Neural-network predictions for known or invented materials (not first-principles results)

Formula & Space group & Functional & ε1 at 633 nm \\
\hline
Pd3NbCr & C2/m & ML-r2SCAN & 0.8 \\